Machine-learning estimates, not calculations

Within ML-predicted r2SCAN+rVV10, the interface between Ir(001) and TiO2(001) (brookite structure) (remark: this method failed a lab check: a work of adhesion's change between two substrates) is found to have a work of separation of 1.41 J/m².

Pt(100)/AgGaSe2(110) was studied in ML-predicted r2SCAN+rVV10 (remark: this method failed a lab check: work of separation), where its work of separation equals 2.38 J/m².

FePt(001)/Pt6Si5(001) was studied in ML-predicted r2SCAN+rVV10, where its work of separation equals 4.57 J/m².

YMg(100)/Ba2SnO4(001) was studied in ML-predicted r2SCAN+rVV10 (remark: this method failed a lab check: work of separation), where its work of separation equals 1.33 J/m².

Within ML-predicted r2SCAN+rVV10, I4/mcm Cr5B3(112) on P21/c Ba2Bi2O5(100) (remark: this method failed a lab check: work of separation) is found to have a work of separation of 2.58 J/m².

Bi2Al4O9(010)/BiOBr(001) was studied in ML-predicted r2SCAN+rVV10, where its work of separation equals 0.18 J/m².

Within ML-predicted r2SCAN+rVV10, Cu(100)/BaSe(100) (remark: this method failed a lab check: work of separation) is found to have a work of separation of 0.91 J/m².

Within ML-predicted r2SCAN+rVV10, Pm-3m Fe4N(100) on P-3m1 Sm2O2Se(01-11) (remark: this method failed a lab check: work of separation) is found to have a work of separation of 2.16 J/m².